compound, space group, system, method, remark, result
a-Si0.83Ta0.17Ox, -, -, ML-r2SCAN, a learned potential made the glass, estimated E_gap (incl. tail states) 4.41 eV
HfZr12Ta5C3N12, "Amm2, orthorhombic", (010) surface, ML-r2SCAN, -, γ_surf 2.36 J m-2
FeCo2Si on top of SiGe(001), -, -, ML-r²SCAN with HSE06 band edges, this method failed a lab check, Schottky barrier height for electrons 0.68 eV
NaCa2PuO6, P21/c, -, ML-r²SCAN+U, -, effective mass of holes 5.8 m_e
Ir3Pt, "Pm-3n, cubic", (211) surface, ML-RPBE, -, ΔE_O (RPBE) 0.64 eV
La2CoIn, "P4/mmm, tetragonal", (111) surface, ML-RPBE, -, ΔE_O (RPBE) -2.02 eV
Sr2SiS4, Ama2, "(100) surface, from the bulk band edges", ML-r²SCAN+rVV10, -, valence band maximum below the vacuum level 5.11 eV
Ac3AlO6, Cmc21, "interstitial H, in the growth that favours it most", ML-r²SCAN with HSE06 band edges, further charges may be stable, defect formation enthalpy with the Fermi energy at midgap 0.68 eV
La2YScP4, "P2/m, monoclinic", -, ML-r2SCAN, -, intrinsic resistivity at 300 K 42.9 μΩ cm
Zr(0001) on an orthorhombic perovskite-type SrHfO3(001) substrate, -, -, ML-r²SCAN+rVV10 with HSE06 band edges, -, Schottky barrier height for electrons 1.03 eV
Cu3Ni16O19, "R3, rhombohedral", -, ML-r²SCAN+U, without LO-TO splitting, highest-frequency Γ mode without LO–TO splitting 569 cm-1
RbNa4Br5, C2/m, -, ML-r²SCAN+rVV10, -, electron effective mass m* 0.35 m_e
Sc2CoTe4, "C2/m, monoclinic", -, ML-r²SCAN+rVV10, -, effective mass of holes 0.44 m_e
Al3Sc(111) on an orthorhombic perovskite-type NaTaO3(120) substrate, -, -, ML-r²SCAN+rVV10 with HSE06 band edges, -, Schottky barrier height for electrons -0.12 eV
SrScNi2Al4, "Amm2, orthorhombic", -, ML-r2SCAN, -, bulk modulus K 76 GPa
Ga2Zr2O7/MoS2 monolayer stack, -, -, ML-r²SCAN with hybrid band edges, a learned potential made the glass; this method failed a lab check, conduction band step from MoS2 to Ga2Zr2O7 1.52 eV
Mg2HfRuO6, "P21/c, monoclinic", -, ML-PBEsol+U, -, low-frequency dielectric constant 24.1
KSn2I4Br, "I4/mcm, tetragonal", -, ML-r²SCAN and r²SCAN+rVV10, -, high-frequency dielectric constant ε_∞ 5.81
Sr4AlSi, "Amm2, orthorhombic", -, ML-r2SCAN, -, estimated bandgap 0.00 eV
Zr3Ru2Mg, "P4/mmm, tetragonal", -, ML-r2SCAN, -, bulk modulus K 122 GPa
Zn3AsP, I41/acd, "interstitial As, in the growth that favours it most", ML-r²SCAN+rVV10 with HSE06 band edges, further charges may be stable, defect formation enthalpy with the Fermi energy at midgap 2.48 eV
K2HgSiTe4, I-42m, -, ML-HSE06, -, estimated bandgap 1.36 eV
Fd-3m Ca2Ta2O7(110) on Pm-3m RbGeI3(100), -, -, ML-r²SCAN+rVV10, this method failed a lab check, work of interfacial separation 0.53 J m-2
Co8BAs3P4Se24, R3, -, ML-r²SCAN+rVV10, -, formation energy per atom -0.20 eV per atom
BaSrMn2O6, "P3, trigonal", temperature: 300 K, ML-r2SCAN, -, lattice thermal conductivity κ_pure of isotopically pure material 4.8 W/(m K)
La4Fe21Co3Cu3Si, "P3m1, trigonal", "one copper and one lanthanum atom with their lattice sites swapped, charge: 0", ML-r2SCAN, -, formation energy of a close antisite pair 1.48 eV
K2PaTlTe4S6, "Pm, monoclinic", (001) surface, ML-r²SCAN+rVV10, -, valence band maximum below the vacuum level 4.71 eV
I4/mcm W5Si3(100) on R-3c InF3(0001), -, -, ML-r²SCAN+rVV10, this method failed a lab check, work of interfacial separation 1.54 J m-2
KHF2, "I4/mcm, tetragonal", "O substituting for H (OH), defect formation energy minimized over growth conditions", ML-r²SCAN with HSE06 band edges, further charges may be stable, defect formation enthalpy with the Fermi energy at midgap 1.25 eV
NaTlCrO4, P21/m, (001) surface, ML-r2SCAN, -, valence band maximum below the vacuum level 6.41 eV
largely disordered Pt3Be on amorphous HfSiO4 with 7 O/nm² between them, -, -, ML-r2SCAN, a learned potential made the glass, work of separation W_sep without relaxation 1.91 J m-2
Ga2O3, Cc, N on O's site, ML-r²SCAN with HSE06 band edges, further charges may be stable, trap level E_t − E_v (0/1−) 2.72 eV